compound & symmetry & system & method & remark & result \\
\hline
interface between Pt3Sn(111) and diniobium carbide (01−12) & - & - & ML-r²SCAN+rVV10 & this method failed a lab check & separation work 3.9 J m⁻² \\
CsLiZrCl6 & P-31c & - & ML-r²SCAN+rVV10 & - & me* 15 m0 \\
Hf2InGaAg6O10 & P-1 & - & ML-r²SCAN & without LO-TO splitting & top zone-centre optical mode 689 cm^-1 \\
a-Ta0.36Y0.34Si0.23Sc0.07O0.987N0.658 & - & - & ML-HSE & a learned potential made the glass & estimated bandgap with tail states 3.6 eV \\
FeNbS2 & P2_1/c & - & ML-r²SCAN+rVV10 & - & B0 53 GPa \\
YCu3In2 & Cmmm & - & ML-r²SCAN & - & B0 97 GPa \\
CaGaSnH & P3m1 & - & ML-HSE06 with spin-orbit coupling where it matters, over all directions & - & me* 0.24 m0 \\
In2GeS & P4/mmm & - & ML-r²SCAN & - & estimated energy gap 0.0 eV \\
BaC2 & I-4m2 & neutral point defect V_Ba, under barium-rich conditions & ML-r²SCAN & - & energy of formation 4.3 eV \\
Ba3Ra10Sr2Te5Se10 & P2_1 & - & ML-r²SCAN+rVV10 & - & me* 0.5 m0 \\
Er2CuIn & Fm-3m & (110) surface & ML-RPBE & - & DFT-RPBE adsorption energy E_ads of N -1.6 eV \\
Mg2Ti3O8 & P6_3mc & - & ML-r²SCAN+U & - & me* 3 m0 \\
amorphous Si67Al16Ge10Ti7 oxide & - & - & ML-r²SCAN+rVV10 & a learned potential made the glass & per-atom formation energy -2.9 eV per atom \\
Si2B3O6N & R32 & - & ML-r²SCAN & - & me* 1.8 m0 \\
bilayer NiGa2S4 & - & - & ML-r²SCAN+rVV10 & this method failed a lab check & work of adhesion (Wad) 0.27 J m⁻² \\
a-Si12Se88 & - & - & ML-r²SCAN+D3 & a learned potential made the glass & estimated Eg excluding tail states 1.8 eV \\
AuAl2 & Fm-3m & - & ML-PBEsol + spin-orbit coupling & - & bulk resistivity at room temperature 6 μΩ-cm \\
Nd2CuPtO6 & P2_1/c & - & ML-r²SCAN & - & formation energy -2.2 eV per atom \\
In2Cu2AsPO10 & P1 & - & ML-r²SCAN+rVV10 & - & B0 130 GPa \\
interface between CuAu(101) and tantalum hemicarbide (01−11) & - & - & ML-r²SCAN+rVV10 & this method failed a lab check & separation work 3.1 J m⁻² \\
Hf2TeO6 & P2_1/c & (010)-oriented surface, from the bulk band edges & ML-r²SCAN & - & valence band maximum below the vacuum level 6.7 eV \\
LaRhCuGaGe & P4/nmm & - & ML-r²SCAN & - & estimated energy gap 0.0 eV \\
amorphous 61.1TiO2–27.1Ta2O5–11.8Al2O3 (mol%) & - & - & ML-r²SCAN with HSE06's shift & a learned potential made the glass; this method failed a lab check & estimated Eg (Tauc) 4.3 eV \\
Bi & R-3m & dilute Ge solute & ML-r²SCAN+rVV10 & - & E_sol relative to the pure solute element 0.7 eV \\
Co & P63/mmc & dilute Sn solute & ML-r²SCAN+rVV10 & - & E_sol relative to the pure solute element 0.7 eV \\
Au3Ta on amorphous HfO2 with 2 O/nm² between them & - & - & ML-r²SCAN & a learned potential made the glass; this method failed a lab check & effective work function of the metal on the dielectric 4.7 eV \\
Ca6Sn2O & Fm-3m & point defect H_i & an ML model of the study of a defect (r²SCAN, against HSE06's band edges) & further charges may be stable & mid-gap defect formation energy in the most favourable chemical-potential limit 0.3 eV \\
film of indium arsenide (111)A on AgCu2PS4(110), lattice match 4 & - & - & ML-r²SCAN+rVV10 & this method failed a lab check & ideal work of separation (W_sep) 0.5 J m⁻² \\
RbMgCdPb & Ama2 & - & ML-r²SCAN & - & estimated energy gap 0.0 eV \\
β-(InxGa1−x)2O3 (x = 0.125)/β-Al1.25In0.5Ga0.25O3 heterostructure grown on β-Al0.5In0.5GaO3(010) & - & - & an ML model of a dielectric-dependent hybrid + spin-orbit coupling & this method failed a lab check & conduction band discontinuity ΔEc (positive if higher in β-Al1.25In0.5Ga0.25O3) 0.6 eV \\
CeNi16Si7O32 & P-43m & - & ML-HSE & - & estimated energy gap 2.8 eV \\
film of magnesium germanium phosphide (101) on lead selenide (111) & - & - & ML-r²SCAN+rVV10 & this method failed a lab check & ideal work of separation (W_sep) 0.8 J m⁻² \\